## MoTa4Li3O14 (No. 2)
ML-DFT (r2SCAN) results
separation of the two highest valence bands in the VBM spin channel: 1.20 eV

## Rb2FeOF5 (I4mm)
ML-r²SCAN+U results
separation of the two highest valence bands in the VBM spin channel: 0.05 eV

## NpPbNa2Cl8 (No. 2)
ML-r²SCAN+rVV10 results
separation of the two highest valence bands in the VBM spin channel: 0.15 eV

## VMn6Ca2B14O27F8 (No. 1)
ML-r²SCAN+U results
separation of the two highest valence bands in the VBM spin channel: 0.10 eV

## C12H15CuN3O5 (No. 2)
ML-r²SCAN+rVV10 results
separation of the two highest valence bands in the VBM spin channel: 0.37 eV

## VTl4Pa3Pu4O24 (No. 5)
ML-DFT (r2SCAN) results
separation of the two highest valence bands in the VBM spin channel: 0.08 eV

## Cu4Cr9Al2SbS17 (No. 166)
ML-DFT (r2SCAN) results
separation of the two highest valence bands in the VBM spin channel: 0.01 eV

## MnPb4As6S14 (No. 14)
ML-DFT (r2SCAN) results
separation of the two highest valence bands in the VBM spin channel: 0.01 eV

## YEu2SbO6 (No. 14)
ML-DFT (r2SCAN) results
separation of the two highest valence bands in the VBM spin channel: 0.00 eV

## CaAgCu2F8 (I-4)
ML-r²SCAN+U results
separation of the two highest valence bands in the VBM spin channel: 0.11 eV

## CoMg2Cs6O6 (No. 13)
ML-r²SCAN+rVV10 results
separation of the two highest valence bands in the VBM spin channel: 0.00 eV

## MnCaLi2Br8 (No. 2)
ML-r²SCAN+rVV10 results
separation of the two highest valence bands in the VBM spin channel: 0.02 eV

## Os2Cr2Ba6Li2O17 (No. 194)
ML-DFT (r2SCAN) results
separation of the two highest valence bands in the VBM spin channel: 0.00 eV

## VAlSc3S7 (No. 173)
ML-DFT (r2SCAN) results
separation of the two highest valence bands in the VBM spin channel: 0.01 eV

## ZnFeTiV3O12 (No. 2)
ML-r²SCAN+U results
separation of the two highest valence bands in the VBM spin channel: 0.01 eV

## PuYLi2Te4 (No. 2)
ML-DFT (r2SCAN) results
separation of the two highest valence bands in the VBM spin channel: 0.11 eV

## K2Y2CrS6 (P-1)
ML-r²SCAN+rVV10 results
separation of the two highest valence bands in the VBM spin channel: 0.04 eV

## Ni2Br3Cl3O10 (No. 14)
ML-DFT (r2SCAN) results
separation of the two highest valence bands in the VBM spin channel: 0.01 eV

## W2Nb2Cr5O18 (No. 102)
ML-r²SCAN+U results
separation of the two highest valence bands in the VBM spin channel: 0.02 eV

## FeLiNaCl4 (No. 65)
ML-r²SCAN+U results
separation of the two highest valence bands in the VBM spin channel: 0.41 eV

## CaPtUP2O10H2 (No. 2)
ML-r²SCAN+U results
separation of the two highest valence bands in the VBM spin channel: 0.12 eV

## Fr2Ca3Mn4Co3F24 (P-1)
ML-r²SCAN+U results
separation of the two highest valence bands in the VBM spin channel: 0.04 eV

## MoMn2SrBa4O12 (No. 160)
ML-r²SCAN+U results
separation of the two highest valence bands in the VBM spin channel: 0.01 eV

## TiNi3O5 (No. 166)
ML-r²SCAN+U results
separation of the two highest valence bands in the VBM spin channel: 0.01 eV